Estimates from a network trained on simulations for materials that may not exist (not calculations).

amorphous 77.8P2O5-14.8MgO-7.4La2O3 (mol%) by ML-r²SCAN+rVV10 (remark: a learned potential made the glass) -> Young's modulus 54 GPa
RbCl4F (space group C2/c), T/K = 300 by ML-r2SCAN meta-GGA -> isotopically pure lattice thermal conductivity 0.58 W/(m K)
Na2Co(SeO4)2 (space group P-1) by ML-r²SCAN+U -> mean electron mass 0.59 electron masses
amorphous SiO2/HfO2 with a mixed-oxide dipole layer (75% Dy, 25% Y) by ML-r2SCAN meta-GGA (remark: a learned potential made the glass; this method failed a lab check; the HfO2 is largely crystalline) -> threshold shift -0.388 V
zirconium (space group P63/mmc), dilute Ga dopant by ML-r2SCAN meta-GGA -> heat of solution from its element -0.88 eV
amorphous 62ZrO2-21SiO2-17TiO2 (mol%) by ML-r²SCAN+rVV10 (remark: a learned potential made the glass) -> Young's modulus 118 GPa
CsSb5S8 (space group Cm) by ML-r²SCAN+rVV10 -> energy of formation -0.45 eV per atom
amorphous 59.8MgO-37.1SiO2-3.1Y2O3 (mol%) by ML-r²SCAN with HSE06's shift (remark: a learned potential made the glass; this method failed a lab check) -> predicted Tauc gap 5.67 eV
Au (111)/CrB-type TaB (101) by ML-r²SCAN+rVV10 (remark: this method failed a lab check) -> work of separation 2.96 J/m²
amorphous 52.9TeO2-32.2HfO2-14.9P2O5 (mol%) by ML-r2SCAN meta-GGA (remark: a learned potential made the glass) -> static dielectric constant 13.7
LiSe (space group C2/m), Cl at the Se position, at the defect's most favorable μ limit by ML-r²SCAN with HSE06 band edges (remark: further charges may be stable) -> formation energy with Fermi level in mid gap 0.97 eV
a-Pr0.6Si0.4O1.03N0.44/GaN insulator-semiconductor interface by ML-r²SCAN with hybrid band edges (remark: a learned potential made the glass; this method failed a lab check; 4f levels left out) -> electron barrier 1.70 eV
Fd-3m HfMo2 (100)/C2/m As2Te3 (100) by ML-r²SCAN+rVV10 with HSE06 band edges (remark: this method failed a lab check) -> electron barrier 0.30 eV
TiLaC2 (space group R-3m) by ML-r2SCAN meta-GGA -> predicted band gap 0.00 eV
a-Si0.93La0.07O1.429N0.357 by ML-r2SCAN meta-GGA (remark: a learned potential made the glass) -> predicted gap with tail states 3.55 eV
NiTi4SeO11 (space group P42nm), T/K = 300 by ML-r²SCAN+U -> isotopically pure lattice thermal conductivity 3.5 W/(m K)